Estimates, from a fitted model

For each compound: ML-estimated bandgap [eV]; ML-estimated formation enthalpy [eV/atom]; ML-estimated Debye temperature [K]
Li$_{2}$Ca$_{3}$Ti$_{3}$W$_{2}$O$_{16}$ | 3.44 -2.96 470
InPb$_{3}$S$_{4}$Br | 1.73 -0.65 180
Na$_{6}$PIS$_{5}$ | 3.19 -1.19 240
Cu$_{0.65}$Ag$_{0.35}$In$_{5}$S$_{8}$ | 1.43 -0.69 250
Na$_{6}$Mg$_{5}$PtO$_{10}$ | 3.00 -2.22 560
MnNiBi$_{4}$O$_{9}$ | 1.69 -1.39 280
Ge$_{0.1813}$Ti$_{0.8257}$Se$_{2}$ | 0.22 -1.04 240
BaMgGeSe$_{4}$ | 2.48 -1.28 200
CuNb0.96Zr0.04N2 | 1.41 -0.59 420
Al$_{5}$As$_{3}$Te$_{3}$ | 1.83 -0.63 260
Ga$_{1.5}$Cu$_{0.29}$Se$_{2.71}$ | 1.79 -0.70 250
Mn$_{5}$Tl$_{6}$C$_{14}$N$_{16}$ | 3.06 0.15 200
K$_{2}$VAgO$_{4}$ | 2.84 -1.95 250
Sr3SnS0.8O0.2 | 0.70 -1.41 260
Ca$_{2}$YSbO$_{6}$ | 4.17 -3.04 540
Y$_{3}$Sb$_{6}$P$_{4}$N$_{3}$O$_{25}$ | 3.61 -2.21 320